Machine-learning estimates, not calculations

When B occupying one Zr site with Ta at a site normally held by Zr as its nearest neighbour in monoclinic ZrO2 in P21/c is calculated with estimated HSE06, the binding energy of the pair in charge state +1 is 0.22 eV. When the 1NN complex of N at an interstitial site with the W_Sc substitutional defect in bixbyite Sc2O3 is calculated with ML-estimated HSE06, the pair binding energy at total charge -1 is 1.74 eV. When a gallium atom occupying a lanthanum site next to a N_i interstitial in hexagonal La2O3 is calculated with ML-HSE06, the complex binding energy, Ga_La(-2) + N_i(-1) → Ga_La–N_i(-3) is 0.34 eV. When the Ti_Al-Be_i complex in θ-Al2O3 is calculated with surrogate HSE06, the binding energy of the +3 complex is -1.08 eV. When La substituting for Zn beside Ge in place of one Zn atom in wurtzite ZnO in P63mc is calculated with ML-estimated HSE06, the defect-pair binding energy for Ge_Zn(+2) + La_Zn(+1) → Ge_Zn–La_Zn(+3) is -0.77 eV. We ran ML-predicted HSE06 on the Si-on-Ga substitution as a nearest neighbour of a single Li interstitial in β-Ga2O3 and found that its neutral complex dissociation energy is -0.36 eV. When the 1NN complex of an empty Mo lattice site with substitutional Ge on the Mo site in bulk 2H-MoS2 is calculated with ML-HSE06, the binding energy (positive if they attract) (Ge_Mo(0) + v_Mo(-1) → Ge_Mo–v_Mo(-1)) is 0.86 eV. When a S_P substitution beside As replacing an In atom in zinc-blende InP in F-43m is calculated with ML-predicted HSE06, the pair binding energy at total charge +1 is 0.71 eV.